Properties predicted by machine learning for possibly hypothetical materials:

We ran ML-r²SCAN+rVV10 with HSE06 band edges on cubic AuZn(110) on a skutterudite IrAs3(110) substrate (remark: this method failed a lab check) and found that its n-type barrier height is 1.0 eV.
When orthorhombic WTe2(001) on an InCl3(010) [Pnma] substrate is calculated with ML-r²SCAN+rVV10 with HSE06 band edges (remark: this method failed a lab check), the n-type barrier height is 0.2 eV.